Machine-learning estimates, not calculations

{"formula": "tetragonal SrTiO3", "case": "C on Sr's site next to Cl on O's site", "xc": "ML-HSE06", "binding energy when E_F lies at the host's own trapped hole's level [eV]": 0.55}
{"formula": "hafnon (HfSiO4)", "case": "Mg on Si's site next to a vacancy of Si", "xc": "ML-predicted HSE06", "fixed-charge binding energy for Mg_Si(-2) + v_Si(-4) → Mg_Si–v_Si(-6) [eV]": -2.07}
{"formula": "rutile TiO2", "sg": "P42/mnm", "case": "nearest-neighbour pair of the N-on-O substitution and an interstitial Li atom", "xc": "ML-HSE06", "remark": "shallow levels aren't counted", "transition level for +7/+6 relative to the VBM [eV]": 0.38}
{"formula": "HfZrO4", "sg": "Pc", "case": "Ga_Zr-H_i complex, an ordered alloy", "xc": "ML-predicted HSE06", "remark": "shallow levels aren't counted", "transition level above valence band (+1/0) [eV]": 0.58}
{"formula": "monoclinic HfO2", "case": "S on O's site next to interstitial K", "xc": "estimated HSE06", "stabilization energy of the pair in S_O(+4) + K_i(+1) → S_O–K_i(+5) [eV]": -0.52}
{"formula": "orthorhombic NiSi", "case": "Ag_Si + V_Si complex", "xc": "ML-r2SCAN", "migration enthalpy [eV]": 1.86}
{"formula": "2H-MoS2", "sg": "P63/mmc", "case": "complex of one Ti atom in place of a host Mo atom and the Be-on-Mo substitution at nearest-neighbour separation", "xc": "ML-estimated HSE06", "neutral complex dissociation energy [eV]": 0.63}
{"formula": "wurtzite ZnO", "case": "substitutional La on the Zn sublattice next to Zr at a Zn site", "xc": "surrogate HSE06", "neutral binding energy [eV]": -0.53}
{"formula": "hexagonal GaN", "case": "nearest-neighbour configuration of a single O interstitial and a single N vacancy", "xc": "ML-HSE06", "remark": "shallow levels aren't counted", "transition level above valence band (+2/+1) [eV]": 0.3}
{"formula": "monoclinic zirconium dioxide", "case": "pair made of a vanadium interstitial defect and carbon replacing oxygen", "xc": "ML-estimated HSE06", "binding energy (positive if they attract) (C_O(+3) + vanadium_i(+2) → C_O–vanadium_i(+5)) [eV]": -0.24}
{"formula": "Sc2O3", "sg": "Ia-3", "case": "boron migration by the interstitial mechanism, bixbyite, charge -1", "xc": "ML-r2SCAN", "energy barrier for diffusion (excluding formation) [eV]": 1.68}
{"formula": "rock-salt MgO", "case": "Ca on Mg's site next to Na on Mg's site", "xc": "ML-estimated HSE06", "remark": "shallow levels aren't counted", "transition level below conduction band (+1/0) [eV]": 6.38}